Rough figures, taken from calculations and perturbed at random.

For the Nb_Zr-Si_Zr complex in baddeleyite (zirconia), the approximate PBE0 binding energy Eb ((Nb_Zr–Si_Zr)× formed from Nb_Zr× + Si_Zr×, > 0 is attractive) is about 0.73 eV.
The approximate r²SCAN functional places the highest solute-jump saddle-point energy Esp for migration of the Pt_W–V_W pair in bcc tungsten at 0.79 eV.
The value we adopt for the approximate HSE06 charge-state transition level (-1/0) referenced to the VBM of the Ta_Hf-H_i complex in HZO (Pc, No. 7, an ordered alloy) is about 4.51 eV.
If you need the metastable charge-state transition level (-3/-2) under the CBM for the Zn_Al-Zr_Al complex in alpha-alumina (remark: Zn_Al–Zr_Al(-3) has rearranged away from the named sites; some electrons of Zn_Al–Zr_Al(-3) may be the host's own), approximate HSE06 gives 0.22 eV.
Result for Sc replacing Al or In at the interface of In0.5Al0.5As grown on InP(001) (1.43×10¹⁴ per cm²), approximate r²SCAN level, relative energy (In site in bulk-like InP vs. main interface site): about -0.01 eV.
